# Neural-network predictions for known or invented materials

ML-DFT-r2SCAN gives Rh alloyed with H (T = 700 K) a free energy of segregation to grain boundaries of -0.37 eV. ML-r2SCAN+rVV10 gives the Na(110)–MgF2(100) (rutile structure) interface (remark: this method failed a lab check) a work of separation of 0.28 J/m². ML-r2SCAN+rVV10 with HSE06 band edges predicts that monolayer phosphorene on Ru(0001) (remark: this method failed a lab check) has an electron barrier of 0.51 eV. ML-DFT-r2SCAN gives SrGe(AsO4)2 (001) (C2/m, no. 12) (from the bulk band edges) an ionization energy of 4.99 eV. ML-r2SCANh gives CdGaAlGeAs4 (P-421m) (remark: without LO-TO splitting) a top optical phonon of 349 cm-1. ML-DFT-PBEsol predicts that Sc16In9Ga3Pd3Pt (R3) has an energy of formation of -0.63 eV/atom. ML-DFT-r2SCAN predicts that Ti alloyed with S (T = 400 K) has a free energy of segregation to grain boundaries of -0.52 eV. an ML model of the study of adsorption in HSE06 (starting from r2SCAN's structures) predicts that the (0001) surface of Ti2NbC2N (P-3m1) has an adsorption energy of Cl by HSE06 of -2.57 eV. ML-DFT-r2SCAN gives a neutral missing sulfur atom in Zr6OS5 (C2/m, no. 12) (S-rich) a defect formation energy of 3.82 eV. ML-DFT-HSE06 gives Ni3Ir2O2F10 (P-1, no. 2) a predicted band gap of 1.52 eV. ML-DFT-r2SCAN predicts that the (100) surface of MoAg (Pnma) has a work function of 4.21 eV. ML-DD-RSH-CAM gives substitutional lithium on the strontium site in Sr3InRhO6 (R-3c, no. 167) (remark: further charges may be stable) a transition level above valence band (+1/0) of 0.57 eV.